ML estimates for possibly hypothetical materials (not first-principles results)

Crystal & Space group & Theory & Result \\
\hline
monoclinic barium aluminum bismuth antimonide (Ba6AlBi3Sb5) & P2_1/m & ML-r2SCAN+rVV10 & imaginary part of the interband dielectric function at 0.75 eV 5 \\
monoclinic Pb2(LuO3)Br & Cc & ML-DFT (r2SCAN) & maximum thickness-shear-mode (TSM) coupling coefficient k² 5 % \\